ML estimates

We ran ML-r²SCAN on a neutral missing rhenium atom (v_Re) in tetragonal Sc₂ReSi₂ in No. 127 (Re-rich) and found that its defect formation energy is 2.08 eV.
When a neutral missing oxygen atom (v_O) in monoclinic GdNb₃O₉ in No. 11 (O-rich) is calculated with ML-r²SCAN, the defect formation energy is 5.25 eV.
We ran ML-r²SCAN on a neutral missing antimony atom (v_Sb) in hexagonal Zr₅GeSb₃ in No. 193 (Sb-rich) and found that its defect formation energy is 3.40 eV.
We ran ML-r²SCAN on a neutral missing oxygen atom (v_O) in trigonal Ca₂Hf₇O₁₆ in No. 163 (O-rich) and found that its defect formation energy is 6.30 eV.
We ran ML-r²SCAN on a neutral missing palladium atom (v_Pd) in tetragonal NbPd₉Al₂ in No. 123 (Pd-rich) and found that its defect formation energy is 1.50 eV.
When a neutral missing molybdenum atom (v_Mo) in tetragonal CaMoO₄ (calcium molybdenum oxide) in No. 88 (Mo-rich) is calculated with ML-r²SCAN, the defect formation energy is 12.77 eV.
When a neutral missing antimony atom (Va_Sb) in orthorhombic V₆SbP in No. 53 (Sb-rich) is calculated with ML-r²SCAN, the defect formation energy is 3.90 eV.
We ran ML-r²SCAN on a neutral missing nitrogen atom (v_N) in monoclinic Ba₆InN in No. 12 (N-rich) and found that its defect formation energy is 2.02 eV.
When a neutral missing phosphorus atom (v_P) in hexagonal CaPtP in No. 187 (P-rich) is calculated with ML-r²SCAN, the defect formation energy is 2.68 eV.
When a neutral missing terbium atom (v_Tb) in cubic Tb₃Se₄ in No. 220 (Tb-rich) is calculated with ML-r²SCAN+rVV10, the defect formation energy is 0.69 eV.
We ran ML-r²SCAN on a neutral missing vanadium atom (Va_V) in orthorhombic CaV₂O₆ (calcium metavanadate) in No. 60 (V-rich) and found that its defect formation energy is 11.92 eV.
We ran ML-r²SCAN on a neutral missing oxygen atom (v_O) in hexagonal Mg₂Sn₃O₈ in No. 186 (O-rich) and found that its defect formation energy is 4.22 eV.
We ran ML-r²SCAN on a neutral missing nitrogen atom (v_N) in monoclinic ScAl₃N₄ in No. 8 (N-rich) and found that its defect formation energy is 5.02 eV.
When a neutral missing silver atom (v_Ag) in trigonal AgCdSbSe₃ in No. 156 (Ag-rich) is calculated with ML-r²SCAN+rVV10, the defect formation energy is 0.19 eV.
When a neutral missing oxygen atom (v_O) in orthorhombic Y₂ScNbO₇ in No. 74 (O-rich) is calculated with ML-r²SCAN, the defect formation energy is 5.71 eV.
When a neutral missing tantalum atom (v_Ta) in hexagonal Ta₄TeC₃ in No. 194 (Ta-rich) is calculated with ML-r²SCAN, the defect formation energy is 1.63 eV.
When a neutral Mg vacancy in SrTa3Mg2 in P6/mmm (Mg-rich) is calculated with ML-r²SCAN, the defect formation energy is 1.64 eV.
We ran ML-r²SCAN on a neutral missing selenium atom (v_Se) in trigonal Mg₂Ga₂Se₅ in No. 164 (Se-rich) and found that its defect formation energy is 1.76 eV.
When a neutral missing oxygen atom (v_O) in monoclinic Sr₂HfZrO₆ in No. 14 (O-rich) is calculated with ML-r²SCAN, the defect formation energy is 7.22 eV.
We ran ML-r²SCAN on a neutral missing yttrium atom (v_Y) in rhombohedral Y₃Pt₇Au₂ in No. 166 (Y-rich) and found that its defect formation energy is 3.72 eV.
We ran ML-r²SCAN on a neutral missing bismuth atom (v_Bi) in monoclinic Sr₂Bi₂O₂Te₃ in No. 12 (Bi-rich) and found that its defect formation energy is 2.92 eV.
We ran ML-r²SCAN on a neutral missing nitrogen atom (v_N) in orthorhombic AcGa₂N₃ in No. 36 (N-rich) and found that its defect formation energy is 2.62 eV.
We ran ML-r²SCAN on a neutral missing aluminum atom (Va_Al) in cubic V₃Al₄ in No. 221 (Al-rich) and found that its defect formation energy is 1.75 eV.
We ran ML-r²SCAN+U on a neutral missing magnesium atom (v_Mg) in tetragonal YMg₃₀CoO₃₂ in No. 123 (Mg-rich) and found that its defect formation energy is 1.65 eV.